Estimates from a network trained on simulations for possibly hypothetical materials:

With ML-HSE06, we obtain for Al3Ga3Bi2S11 (Amm2) an estimated Eg of 2.94 eV. Calculations on Sr12Ga14O33 (P1) with ML-G0W0 with spin-orbit coupling yield an estimated Eg of 5.04 eV. Calculations on K6Sb2TeSe3S4 (P21/m) with ML-GW (G0W0@r2SCAN) yield an estimated Eg of 3.20 eV. With ML-HSE06, we obtain for Mg4Al8Si3GeN16 (P-42m) an estimated Eg of 4.61 eV. Calculations on LiCa6Al2As6P (P-1) with ML-HSE06 yield an estimated Eg of 1.26 eV. With ML-HSE06, we obtain for Na2LaScS4 (P2/m) an estimated Eg of 2.85 eV. Calculations on Sm2Ti2O5S2 (I4/mmm) with ML-HSE06 (remark: 4f levels left out) yield an estimated Eg of 1.92 eV. Calculations on Ba2NiAlO6 (C2) with ML-HSE06 yield an estimated Eg of 2.12 eV. Calculations on Li2SnSeS (P21/m) with ML-HSE06 yield an estimated Eg of 1.65 eV. With ML-HSE06+D3, we obtain for In3SbTe6 (P321) an estimated Eg of 1.15 eV. Calculations on Tl2AgTbCl6 (Fm-3m) with ML-HSE06 (remark: 4f levels left out) yield an estimated Eg of 4.46 eV. Calculations on BaRa2Hf3PdPt2Se9 (P-4m2) with ML-GW (G0W0@r2SCAN) yield an estimated Eg of 1.19 eV. Calculations on GaNb2PCl8 (P21212) with ML-HSE06 yield an estimated Eg of 1.86 eV. Calculations on PdIrS4 (P21/c) with ML-HSE06 yield an estimated Eg of 0.00 eV. Calculations on Ta4NiGa (I422) with ML-HSE06 yield an estimated Eg of 0.00 eV. With ML-HSE06+D3, we obtain for CsCdBAs2 (I-4m2) an estimated Eg of 1.39 eV.